Estimates, from a fitted model

For each compound: ML-estimated thermal conductivity [W/mK]; ML-estimated bulk modulus [GPa]; ML-estimated formation energy [eV/atom]
Ni1 O6 Si1 Te1 7.0 159 -1.81
Ca2.9284Ba0.0296Mn0.003Fe0.099Al1.94Si3O12 (Ia-3d, no. 230) 7.1 168 -3.41
Be3 Sn8 (C2/m, no. 12) 25 57 0.01
BeSnAs2 11 70 -0.19
Dy1 K3 O7 Ti2 1.5 74 -3.01
GaO6Tm3 4.4 162 -3.56
Fe8 Ga4 Ge6 Se29 1.9 41.1 -0.47
Br6 Ca1 Se1 0.73 12.8 -0.95